Machine-learning estimates for materials that may not exist (not simulated directly):

La2Pr3Pt in R-3m; ML-r2SCAN; imaginary part of the interband dielectric function at 5 eV 5.11
Sn3Zr2O7 in Cmcm; ML-r2SCAN+rVV10; total magnetic moment per atom 0.000 μB per atom